Values estimated by a neural network for possibly hypothetical materials.

CrPd6Au5 (Immm) by ML-r2SCAN meta-GGA => N(EF) including spin-orbit coupling 0.66 per eV per atom
orthorhombic ordered ScOBr₀.₅Cl₀.₅ (Pmm2) by ML-r2SCAN+rVV10 => V/N 19.4 A^3/atom
tetragonal Al₂BiMg (P4/mmm) by ML-r2SCAN meta-GGA => smallest principal plasma frequency 7.17 eV
hexagonal BHf₉Pd (P6₃/mmc) by ML-r2SCAN meta-GGA => interband ε2 at 1.25 eV 33.7
Fm-3m VN(100) on Fm-3m RbH(100) by ML-r2SCAN+rVV10 with HSE06 band edges (remark: this method failed a lab check) => p-type SBH 2.67 eV
In4Mo12Pd33Au11 (P4/mmm) by ML-r2SCAN meta-GGA => interband ε2 at 5 eV 6.51
cubic Cl₆Cs₂HgSr (Fm-3m) by ML-r2SCAN+rVV10 shifted to the HSE06 gap => α_dir(589 nm) 0.0 per μm
PdGe (011) deposited on SiC₂N₄ (111) by ML-r2SCAN+rVV10 => dipole potential step across the interface 0.39 eV
tetragonal Ga₆MgPd (P4/mmm) by ML-r2SCAN meta-GGA => lowest plasmon energy ħω_pl 14.0 eV
monoclinic C₃₉Rh₄₁ (Cm) by ML-r2SCAN meta-GGA => magnetic moment per atom 0.000 μB per atom
K2HgAu4S4 (Ibam) by ML-r2SCAN meta-GGA => estimated min. direct gap (incl. SOC) 2.16 eV
tetragonal Al₆Mg₃PdY₂ (P-42m) by ML-r2SCAN meta-GGA => interband ε2 at 0.5 eV 60